Values estimated by a neural network (not first-principles results)

With ML-r2SCAN, we obtain for Fr7RbGe4SeS7O4 (space group C2/m) a low-frequency dielectric constant of 7.8.
With ML-RPBE, we obtain for the (551) surface of Nd6Mg23Si (space group Fm-3m) a DFT (RPBE) adsorption energy for N* of -1.57 eV.
With ML-r2SCAN with HSE06 band edges, we obtain for Pd substituting for H (PdH) in triclinic C9H8O4 (space group P-1, No. 2) (in the growth that favours it most) (remark: further charges may be stable) a defect formation energy at mid-gap of 2.22 eV.
Calculations on TaPd2 on CdTe(110) with ML-r2SCAN yield an interfacial energy of 0.80 J m⁻².
With ML-HSE06, we obtain for monoclinic AgGdC2O6 (space group C2/c, No. 15) an estimated energy band gap of 5.11 eV.
Calculations on Sm substituting for Ca (Sm_{Ca}) in tetragonal calcium zirconium vanadium oxide CaZrV2O8 (space group I-4m2, No. 119) with ML-HSE06 (remark: further charges may be stable; 4f levels left out) yield a donor level (+/0) above E_v of 3.48 eV.
Calculations on Fe5Si3 on Si(110), with segregated Au with ML-r2SCAN yield an interfacial energy of 1.48 J m⁻².
Calculations on amorphous Si62Mo28Al6P4 oxide with ML-r2SCAN+rVV10 (remark: a learned potential made the glass) yield a ΔE_f of -2.73 eV/atom.
Calculations on tetragonal CuAu(110)/tetragonal BiOBr(001) with ML-r2SCAN+rVV10 with HSE06 band edges (remark: this method failed a lab check) yield an electron barrier height of -0.44 eV.
With ML-r2SCAN+rVV10, we obtain for tetragonal NbCs2I4Br2 (space group I4/mmm, No. 139) a hole effective mass m_p* of 5.0 m0.
With ML-r2SCAN+U, we obtain for monoclinic titanium vanadium oxide Ti3V2O11 (space group C2, No. 5) a hole effective mass m_p* of 3.9 m0.
With ML-r2SCAN+rVV10, we obtain for the SnBi2S4 bilayer (remark: this method failed a lab check) a separation energy per unit area of 0.280 J m⁻².